# Neural-network predictions for real and hypothetical materials

* GdIn3O6 (P21/c): ML-DFT-r2SCAN saturation magnetic polarisation Js 0.002 T
* Ca7Ti3MnNiO12 (P3m1): ML-r2SCAN+U saturation magnetic polarisation Js 0.026 T
* Sc4NiSbC2S2 (Amm2): ML-DFT-r2SCAN saturation magnetic polarisation Js 0.017 T
* FeTbZrS5 (P4/nmm): ML-r2SCAN+rVV10 (remark: 4f moments left out) saturation magnetic polarisation Js 0.002 T
* manganese titanium oxide (Mn2TiO6) (Pnnm): ML-r2SCAN+U saturation magnetic polarisation Js 0.001 T
* Ba2Be2NiP4Ru4 (P4/nmm): ML-DFT-r2SCAN saturation magnetic polarisation Js 0.021 T
* zirconium cobalt boride (ZrCoB4) (Cmmm): ML-DFT-r2SCAN saturation magnetic polarisation Js 0.018 T
* Sc5MnNiPSe6 (R-3): ML-r2SCAN+rVV10 saturation magnetic polarisation Js 0.007 T
* lead plutonium phosphide (PbPu3P5) (C2/m): ML-DFT-r2SCAN saturation magnetic polarisation Js 0.463 T
* copper nickel rhodium oxide (CuNiRh2O5) (P63/mmc): ML-r2SCAN+U saturation magnetic polarisation Js 0.009 T
* Sc6Al3Ni14Ge7Pt (R3m): ML-DFT-r2SCAN saturation magnetic polarisation Js 0.027 T
* CoMnGe2O6 (R-3): ML-r2SCAN+U saturation magnetic polarisation Js 0.003 T